{"compound": "Rh2ZnPt", "space_group": "P4/mmm", "method": "ML-r2SCAN", "remark": "probably metallic, and in good metals electrons carry most of the heat", "glass limit of κ_lat [W/(m·K)]": 1.00}
{"compound": "TiGa2Sn6Mo8", "space_group": "P-4m2", "method": "ML-r2SCAN", "mean acoustic wave velocity [km s⁻¹]": 3.22}
{"compound": "Ge3BiAs4", "space_group": "Cmmm", "method": "ML-r2SCAN", "longitudinal sound velocity v_L [km s⁻¹]": 4.08}
{"compound": "Y3Ni2Ag2Si4", "space_group": "Immm", "method": "ML-r2SCAN", "ratio of bulk modulus to shear modulus": 1.96}